Surrogate-model predictions

α-Ga(001) on top of trigonal Ti₃O(0001) by surrogate r²SCAN+rVV10 → work of interfacial separation 3.4 J/m2